Surrogate-model predictions

surrogate r2SCAN+rVV10 gives a Rh(111) [Fm-3m]/Ti8C5(0001) [R-3m] stack a work of separation of 6 J/m².